ML estimates for possibly hypothetical materials

ML-r2SCAN shifted to the HSE06 gap predicts that CdSr$_3$(CO$_3$)$_4$ in R32 has a refractive index at 589 nm of 1.66.
ML-r2SCAN shifted to the HSE06 gap + SOC predicts that K$_3$TlI$_4$ in I4/mmm has a refractive index at 589 nm of 2.03.
ML-r2SCAN shifted to the HSE06 gap predicts that FrSbF$_6$ in R$\bar{3}$ has a refractive index at 589 nm of 1.45.
ML-r2SCAN+rVV10 shifted to the HSE06 gap predicts that Sr$_2$TeF$_2$ in P$\bar{3}$m1 has a refractive index at 589 nm of 2.08.
ML-r2SCAN shifted to the HSE06 gap gives Ra6Sr3Fe3Se2SO9 in P4/nmm a refractive index at 589 nm of 2.30.
ML-r2SCAN shifted to the HSE06 gap predicts that Fr3PuF8 in I4/mmm has a refractive index at 589 nm of 1.61.
ML-r2SCAN+rVV10 shifted to the HSE06 gap predicts that KNa$_2$TlCl$_4$ in P2/m has a refractive index at 589 nm of 1.78.
ML-r2SCAN shifted to the HSE06 gap predicts that BaUZrO$_6$ in P$\bar{3}$1c has a refractive index at 589 nm of 1.97.